Predictions of a model fitted to DFT for real and hypothetical materials:

ML-r2SCAN with HSE06 band edges run on La4Zr3O12 in P1, Br on O's site, in the growth that favours it most (remark: further charges may be stable) finished: formation energy with Fermi level in mid gap = 0.79 eV
ML-r2SCAN with hybrid band edges run on a-Sc0.7Si0.3ON0.43–Ga2AsSb interface (remark: a learned potential made the glass; this method failed a lab check) finished: electron barrier = 2.40 eV
ML-DFT-r2SCAN run on HgMgSi2P4 in I-4 finished: mean lattice thermal conductivity with one isotope of each element at 300 K by the Boltzmann equation in r2SCAN = 7.0 W/(m K)
ML-r2SCAN+rVV10 run on RbLiPbS2 in C2/m, (31-2) surface finished: ionization potential = 4.16 eV
ML-DFT-r2SCAN run on ZrC/O-terminated diamond (111) finished: interface energy = -4.89 J/m²
ML-GW (G0W0@r2SCAN) run on Lu3Si6N11 in P4bm finished: estimated band gap = 4.87 eV
ML-DFT-HSE06 run on Cs2GeF6 in P63mc finished: estimated band gap = 8.68 eV
ML-DFT-r2SCAN run on Ba4Ga2Sn3Pd2Au2 in P63/mmc finished: shear modulus = 20.8 GPa
ML-r2SCAN+U run on copper manganese oxide (Cu2Mn3O8) in P63mc finished: estimated band gap = 0.47 eV
ML-r2SCAN+rVV10 run on La6AsSe2S3 in P63/mmc finished: formation energy = -2.29 eV/atom
ML-r2SCAN+rVV10 with HSE06 band edges run on calcium magnesium telluride (Ca5MgTe6) in C2/m, F_Te (remark: further charges may be stable) finished: transition level above valence band (+1/0) = 2.19 eV
ML-DFT-r2SCAN run on intermetallic Fe5Ir3 in Cmmm, (110) surface finished: work function = 4.30 eV
ML-DFT-r2SCAN run on lanthanum yttrium scandium nitride (LaYScN3) in Pna21, (001) surface finished: ionization potential = 3.07 eV
ML-DFT-r2SCAN run on yttrium lanthanum sulfide (YLaS3) in Pnma, (121) surface finished: ionization potential = 5.90 eV
ML-DFT-r2SCAN run on intermetallic NbNi3 in Pm-3m, (110) surface finished: surface energy = 2.36 J/m2
ML-RPBE run on Nb3C2HS in P-3m1, (20-21) surface finished: adsorption energy of N by RPBE = -0.33 eV
ML-r2SCAN+rVV10 run on hexagonal Ru (0001) with a trigonal MgCl2 (0001) overlayer (remark: this method failed a lab check) finished: work of separation = 0.44 J/m²
ML-DFT-r2SCAN run on Co3Hf on amorphous HfO2 (remark: a learned potential made the glass; this method failed a lab check) finished: effective work function = 3.89 eV
ML-DFT-r2SCAN run on crystalline Hf3TaN4 on amorphous ZrO2 (remark: a learned potential made the glass; this method failed a lab check) finished: effective work function = 4.08 eV
an ML model of a learned potential run on amorphous Si70Al16Sc14 oxide finished: density = 2.42 g/cm³
ML-DFT-r2SCAN run on NbMoFe in Cmcm, (130) surface finished: work function = 4.13 eV
ML-DFT-r2SCAN run on amorphous SiO2/HfO2 with an oxide layer of 75% Th and 25% Pr (remark: a learned potential made the glass; this method failed a lab check; the HfO2 is largely crystalline) finished: threshold shift = -0.441 V
ML-DFT-HSE06 run on Zn2Si2As3P in C2, B_Si (remark: further charges may be stable) finished: transition level above valence band (0/-1) = 0.02 eV
ML-r2SCAN+rVV10 run on amorphous aluminum oxynitride (N/(N+O) = 0.22) (remark: a learned potential made the glass) finished: Young's modulus = 181 GPa